A machine-learned model estimated all of the following values to approximate the stated functional; they are not calculations or measurements. Some random noise has been added.

For a defect pair in monolayer MoS2 with an added H atom on top of the layer next to an adsorbed H atom, the pairing energy (isolated neutral defects minus neutral pair, positive if bound) at the surrogate HSE06 level of theory is 2.8 eV.
For the Ti2Pd (relaxed from COD 1522585)/Si(110) interface with a single Sn atom replacing Si (remark: an idealized interface), the segregation energy (minimum dopant energy over interface sites minus its energy within the semiconductor) at the surrogate r2SCAN level of theory is -0.9 eV.
The entry for a pair of adjacent defects in TiO2 (I41/amd) comprising substitutional Bi on the O site and a single Cl atom replacing O records the surrogate HSE06 defect-pair binding energy (all species neutral, positive for attraction) as 2.6 eV.
For a single Cl interstitial adjacent to a vacancy on the W sublattice in bulk 2H-WSe2, surrogate HSE06 gives the binding energy (energy released when two neutral defects form a neutral pair) as 0.65 eV.
